Q: What does ML-DFT-r2SCAN give for a (111) slab of titanium aluminide (TiAl) in Fm-3m?
A: The r2SCAN E_ad(OOH) is 2.11 eV.

Q: What does an ML model of the study of adsorption in HSE06 (starting from r2SCAN's structures) give for the (001) surface of LaMn4Ga8 in I4/mmm?
A: The HSE06 adsorption energy of H is -0.22 eV.

Task: estimate the ML model of the study of adsorption in HSE06 (starting from r2SCAN's structures) result for W3N4(10-11) surface in R-3.
Answer: HSE06 adsorption energy of S -1.52 eV

Q: What does an ML model of the study of adsorption in HSE06+D4 (starting from r2SCAN+U's structures) give for GdIrGa(21-31) surface in P-62m?
A: The adsorption energy E_ads of NH3 calculated using HSE06 with the D4 dispersion correction is -0.98 eV.